Output of a DFT surrogate (not calculations):

According to ML-r2SCAN with HSE06 band edges, Y2Au on GaN(000-1) (remark: this method failed a lab check) has an electron Schottky barrier of 0.54 eV.
At the ML-r2SCAN level, C9H8Cl2O (P1) shows an average electron effective mass of 5.5 m_0.
At the ML-r2SCAN+rVV10 level, TiAlN$_2$ (001) [rock salt (100)] on RuTe$_2$ (110) (remark: this method failed a lab check) shows a work per unit area to separate the interface into two free surfaces of 1.65 J/m2.
According to ML-r2SCAN with HSE06 band edges, TiNi$_2$Ga/SiGe (110) (remark: this method failed a lab check) has an electron Schottky barrier of 0.55 eV.
At the ML-r2SCAN level, WTa$_2$ZrTl$_2$O$_{11}$ (No. 15) shows a predicted band gap E$_g$ of 2.21 eV.
According to ML-r2SCAN with HSE06's shift, a-Ta-Zr-Nb-O (cation ratio Ta:Zr:Nb = 42:33:25) (remark: a learned potential made the glass; this method failed a lab check) has a predicted Tauc-plot optical bandgap of 4.45 eV.
According to ML-r2SCAN+rVV10 with HSE06 band edges, an AlAs (110)/SnWO$_4$ (010) heterostructure has a barrier height for holes going from the film to the substrate of 0.42 eV.
At the ML-r2SCAN level, Cr$_2$HfB$_6$ (No. 191) shows a Drude plasma frequency of 3.32 eV.
According to ML-r2SCAN+rVV10, the (0001) surface of RbLaSe2 (R-3m) (from the bulk band edges) has an ionization potential of 2.26 eV.
At the ML-r2SCAN level, ZnLu3InGa4TiO15 (C2) shows a static dielectric constant κ of 16.7.
According to ML-r2SCAN, a $\mathrm{Va_{Rh}}$[0] center in Ir$_2$RhFe (No. 139) (Rh-rich) has a formation enthalpy of 2.00 eV.
According to ML-r2SCAN with HSE06 band edges, a $\mathrm{Sb_{i}}$ center in RhSbS$_3$ (No. 62) (at the allowed chemical potentials that minimize its formation energy) (remark: further charges may be stable) has a defect formation energy E^f for a mid-gap Fermi level of 3.17 eV.
According to ML-r2SCAN+rVV10, amorphous Ge55Se25Sb20 (remark: a learned potential made the glass) has a Young's modulus of 44.2 GPa.
According to ML-r2SCAN+rVV10, CaGa2Se4 (P-3m1) has a shear modulus of 18.8 GPa.
At the ML-r2SCAN+rVV10 with HSE06 band edges level, the Ni$_2$B (211)/NaBr (100) contact (remark: this method failed a lab check) shows an electron Schottky barrier of 2.20 eV.
According to ML-r2SCAN, ScRh$_3$/InAs (110) has an areal energy density of the interface of 0.12 J/m2.
According to ML-r2SCAN+rVV10, the (0001) facet of PdCa$_9$ (No. 193) has a work function φ of 2.96 eV.
According to ML-r2SCAN, the (112) surface of C12H17ClO3 (P-1) has an ionization potential of 5.72 eV.
According to ML-r2SCAN+U, WRa$_3$O$_6$ (No. 12) has an E$_{form}$ of -2.78 eV/atom.
According to ML-r2SCAN+rVV10, ZnH$_3$IO$_6$·H$_2$O (No. 19) has a bulk modulus of 52 GPa.
At the ML-r2SCAN with HSE06's shift level, amorphous germanium-silicon-tellurium-selenium (27 at.% Ge, 6 at.% Si, 24 at.% Te and 43 at.% Se) (remark: a learned potential made the glass; this method failed a lab check) shows a predicted Tauc-plot optical bandgap of 1.01 eV.
According to ML-r2SCAN with HSE06's shift, amorphous Hf50Lu39Si11 oxynitride with 83% N (remark: a learned potential made the glass; this method failed a lab check) has a predicted Tauc-plot optical bandgap of 2.96 eV.
According to ML-r2SCAN+rVV10, amorphous Lu93Ga7 oxynitride with 35% N (remark: a learned potential made the glass) has a Young's modulus of 119 GPa.
According to ML-r2SCAN+U+rVV10, FeNaKBr$_4$ (No. 4) has a hole effective mass m$_h$* of 15.2 m_0.
According to ML-r2SCAN+rVV10 with HSE06 band edges, Sn (101)/1L-SnSe$_2$ (remark: this method failed a lab check) has an electron Schottky barrier of 0.05 eV.
According to ML-r2SCAN+rVV10, a-(Hf$_{0.63}$Ge$_{0.17}$Zr$_{0.11}$Ti$_{0.09}$)O$_2$ (remark: a learned potential made the glass) has an E$_{form}$ of -3.34 eV/atom.
According to ML-r2SCAN, NbIr6Al (P4/mmm) has a shear modulus of 176 GPa.
According to ML-r2SCAN, amorphous Ga66Mg25Sc9 oxynitride with 14% N (remark: a learned potential made the glass) has an E$_{form}$ of -2.24 eV/atom.
At the ML-r2SCAN+rVV10 level, the (001) facet of SnY (No. 63) shows a surface energy per unit area of 1.13 J/m2.
According to ML-r2SCAN+rVV10, Ti (0001) on Lu$_2$WO$_6$ (101), lattice match 3 (remark: this method failed a lab check) has a work per unit area to separate the interface into two free surfaces of 3.29 J/m2.
At the ML-r2SCAN level, Au$_2$PtZr$_2$Mg$_{10}$Hf (No. 216) shows an E$_{form}$ of -0.33 eV/atom.
According to ML-r2SCAN, the (10$\bar{1}$3) facet of Hf$_2$Ta$_8$GeRu (No. 194) has a work function φ of 3.86 eV.